Estimates, from a fitted model

Columns: ML-estimated index n; ML-estimated mean atomic volume [Å³]; ML-estimated Young's modulus [GPa]
B₀.₈₅Al₀.₁₅P 2.99 12.97 296
BaGeMnO4 1.78 15.79 86
Na3YbBe3Sb4 3.58 23.5 46.6
RbHgCl₃ 1.75 30.0 27.0
Zr₃Cd₅CoF₂₅ 1.49 14.01 60
KAgP2C2 1.98 26.3 23.3
K₂TlF₅ 1.46 16.72 36.3
LiBrO₃ 1.71 13.27 48.0
KAgSe₂N₂ 2.28 22.8 23.4
Na₂Mg₂S₃O₁₂ 1.54 11.60 86
Rb₂CaSiO₄ 1.63 16.89 67
BiSBr0.36Cl0.64 [Pnma] 2.86 25.8 35.7
Ag₂Mn₂S₃O₁₂ 1.68 12.75 56
Pr₁.₉₆Sr₀.₀₄CuTe₄ 3.70 29.1 64
K2Zn(H2P2S7)2·2H2O 1.89 19.62 20.8
NaPbI₃(H₂O)₂ 2.01 21.5 17.8
SrAlSiS₄(SH) 2.15 20.6 57
Tb₂CuTe₂Se₂O₁₄ [P1̄, no. 2] 1.87 13.98 89
KYI₄O₁₂ 1.91 16.11 44.6
PH10SeN3O2 1.63 10.06 22.9
Fe3IrC6N6 2.07 14.62 70
Na2Mg2Cr3O12 1.90 13.08 76
Ba₃EuAlO₆ 1.94 16.33 128
Ca₄YO(GaO₃)₃ 1.81 13.81 126